Estimated by a model fitted to DFT

Formula, Theory, Remark, Separation work [J/m²]
R-3m LiPb(11-20) on Im-3m Mo(111), surrogate r2SCAN+rVV10, -, 2.23
hexagonal AuSn(10-10) deposited on tetragonal TiAlN2(001) [rock salt (100)], surrogate r2SCAN+rVV10, -, 1.37
bcc Na(100) deposited on hexagonal Pt2Si3(10-10), surrogate r2SCAN+rVV10, -, 1.44
fcc Ag(100) deposited on fcc Au(110), surrogate r2SCAN+rVV10, -, 2.25
orthorhombic GeF2(100) deposited on cubic CaSe(100), surrogate r2SCAN+rVV10, -, 0.52
Fm-3m Co2FeAl(111) on Pm-3m Ti3AlN(111), surrogate r2SCAN+rVV10, -, 4.72
P42/mnm TaO2(110) on P-3m1 Ge2As2Te5(0001), surrogate r2SCAN+rVV10, this method failed a lab check: work of separation, 0.71
trigonal PtS2(0001) deposited on cubic Ge(111), surrogate r2SCAN+rVV10, -, 0.68
Pm-3m HoHg(100) on P42/mnm GeO2(100), surrogate r2SCAN+rVV10, this method failed a lab check: work of separation, 4.03
R-3c IrF3(10-11) on Imm2 SrSi6N8(100), surrogate r2SCAN+rVV10, -, 2.8
hexagonal BaAgSb(0001) deposited on orthorhombic RuGa2(010), surrogate r2SCAN+rVV10, -, 1.05
D03 LaMg3(110) deposited on cubic Y2O3(110), surrogate r2SCAN+rVV10, this method failed a lab check: work of separation, 1.33
tetragonal PrOI(001) deposited on cubic BP(110), surrogate r2SCAN+rVV10, -, 0.21
R-3m CdCN2(11-20) on Fd-3m C(110), surrogate r2SCAN+rVV10, -, 1.33
bcc Nb(100) deposited on c-BN(100), surrogate r2SCAN+rVV10, this method failed a lab check: work of separation, 3.72
tetragonal Ta5Si3(211) deposited on B2 TiRe(110), surrogate r2SCAN+rVV10, -, 4.89